# Neural-network predictions for possibly hypothetical materials (not calculations)

1. Ag<sub>2</sub>AlZn<sub>4</sub> intermetallic (Cmmm): ML-r2SCAN imaginary dielectric function ε<sub>2</sub>(633 nm) 27.0
2. Ho<sub>3</sub>CuGeS<sub>7</sub> (P6<sub>3</sub>): ML-r2SCAN elastic modulus c<sub>44</sub> 40.4 GPa